| formula | symmetry | case | functional | result |
|---|---|---|---|---|
| Pb₈Co₁₁ | Pnma | (111)-oriented surface | an ML model of the study of adsorption in HSE06 (starting from r2SCAN's structures) | adsorption energy of H by HSE06 -0.6 eV |
| Fe₂LiFrCs₄F₁₂ | R3̄m | neutral missing lithium atom (V_Li), in the lithium-rich limit | ML-r2SCAN+U | formation energy 6.1 eV |